Surrogate-model predictions for possibly hypothetical materials (not calculations).

crystal & theory & VBM of the film relative to the substrate [eV] \\
\hline
film of GeS₂(001) on MgB₉N(0001) & ML-r2SCAN+rVV10 with HSE06 band edges & -1.18 \\
film of CuBSe₂(101) on LaScO₃(001) & ML-r2SCAN+rVV10 with HSE06 band edges & 2.57 \\